ML-RPBE predicts that Cu2NbP12 (51-1) [C2/c, monoclinic] has a N adsorption energy (RPBE) of 0.41 eV. ML-RPBE gives the (010) surface of Re2SbSe3 [Pnma] an OH adsorption energy (RPBE) of 0.26 eV. an ML model of the study of adsorption in HSE06+D4 (starting from r²SCAN's structures) predicts that Ga3TlY3 (0001) [P63/m, hexagonal] has a HSE06+D4 adsorption energy of hydrogen of -0.83 eV. ML-RPBE predicts that Ca2Rh3Sr5 (010) [Ibam, orthorhombic] has an O adsorption energy (RPBE) of -1.69 eV. ML-RPBE gives Cu4Pd4Zn (112) [I4/mmm, tetragonal] a C adsorption energy (RPBE) of 2.97 eV. ML-BEEF-vdW, on RPBE's structures gives Co4GaMn3 (112) [P4/mmm, tetragonal] an adsorption energy ΔE_O calculated with the BEEF-vdW functional of -0.99 eV. an ML model of the study of adsorption in HSE06+D4 (starting from r²SCAN's structures) gives B4Nb3Sn2 (017) [Immm, orthorhombic] a HSE06+D4 adsorption energy of hydrogen of -0.59 eV. ML-RPBE gives Ir5La3O15 (100) [P4/mbm, tetragonal] a C adsorption energy (RPBE) of 2.80 eV. ML-RPBE gives IO8Rh3 (001) [Immm, orthorhombic] a S adsorption energy (RPBE) of 0.04 eV. ML-RPBE predicts that the (10-14) surface of Sr2PdSn3 [P63/mmc] has a H adsorption energy (RPBE) of -0.26 eV. an ML model of the study of adsorption in HSE06 (starting from r²SCAN's structures) predicts that GeSeZn (0001) [R-3m, rhombohedral] has a sulfur adsorption energy calculated with the HSE06 hybrid functional of 1.03 eV. an ML model of the study of adsorption in HSE06+D4 (starting from r²SCAN's structures) predicts that Cu3S2 (001) [P21/m, monoclinic] has a HSE06+D4 adsorption energy of hydrogen of -0.02 eV. ML-r²SCAN gives CoFe2In9 (110) [P-4, tetragonal] an adsorption energy E_ads of H at the r2SCAN level of -0.36 eV. an ML model of the study of adsorption in HSE06 (starting from r²SCAN's structures) gives Nb4O11 (010) [P1, triclinic] a carbon adsorption energy calculated with the HSE06 hybrid functional of 4.00 eV. ML-r²SCAN predicts that AgC2InV4 (0001) [P-6m2, hexagonal] has an energy of adsorption of NH3 (r²SCAN meta-GGA) of -1.04 eV. ML-r²SCAN predicts that Li3NaSe3TeTi (101) [P212121, orthorhombic] has an adsorption energy E_ads of O at the r2SCAN level of 0.49 eV. ML-RPBE predicts that CaPt4Si4 (332) [I422, tetragonal] has a H adsorption energy (RPBE) of -0.41 eV. an ML model of the study of adsorption in HSE06+D4 (starting from r²SCAN's structures) predicts that AuSiTi (210) [Pnma, orthorhombic] has an E_ads of OH (HSE06+D4) of -1.34 eV. ML-BEEF-vdW, on RPBE's structures gives Al5Au2HfTi2Zr (0001) [P63/mmc, hexagonal] an adsorption energy ΔE_H calculated with the BEEF-vdW functional of -0.51 eV. an ML model of the study of adsorption in HSE06+D4 (starting from r²SCAN's structures) predicts that the (21-34) surface of Fe6GaH [R-3] has a HSE06+D4 adsorption energy of nitrogen of -1.05 eV. ML-RPBE predicts that N5O7TiZr11 (311) [Fm-3m, cubic] has an O adsorption energy (RPBE) of -2.51 eV. an ML model of the study of adsorption in HSE06+D4 (starting from r²SCAN's structures) gives InNi9Ti2 (111) [P4/mmm, tetragonal] a HSE06+D4 adsorption energy of nitrogen of -0.98 eV. ML-RPBE predicts that Ga2LaS6Y (102) [P42/mcm, tetragonal] has a Cl adsorption energy (RPBE) of -0.41 eV. ML-r²SCAN predicts that SiY (021) [Cmcm, orthorhombic] has an energy of adsorption of NH2 (r²SCAN meta-GGA) of -1.30 eV. an ML model of the study of adsorption in HSE06+D4 (starting from r²SCAN's structures) predicts that B4HfIr3 (10-10) [P63/m, hexagonal] has a HSE06+D4 adsorption energy of hydrogen of -1.01 eV. an ML model of the study of adsorption in HSE06 (starting from r²SCAN's structures) gives AsSi3Ta2 (001) [Amm2, orthorhombic] an E_ads of CO (HSE06) of -0.88 eV. ML-r²SCAN gives Mg3Mo2N4Zn2 (0001) [R-3m, rhombohedral] an adsorption energy E_ads of C at the r2SCAN level of 3.87 eV. an ML model of the study of adsorption in HSE06+D4 (starting from r²SCAN+rVV10's structures) predicts that As3Pt8Se8Si5 (001) [P1, triclinic] has a HSE06+D4 adsorption energy of hydrogen of -0.53 eV. ML-RPBE predicts that the (11-21) surface of ScReGe [P-62m] has a H adsorption energy (RPBE) of -1.09 eV. ML-r²SCAN predicts that Al5IrZr (001) [P4/mmm, tetragonal] has an adsorption energy E_ads of O at the r2SCAN level of -2.16 eV. ML-r²SCAN gives Ga2HfNi4Ru2Zn16Zr (010) [P1, triclinic] an adsorption energy E_ads of H at the r2SCAN level of -0.56 eV. ML-r²SCAN predicts that the (01-12) surface of Am2Zr7O16 [R-3] has an adsorption energy E_ads of O at the r2SCAN level of -0.53 eV.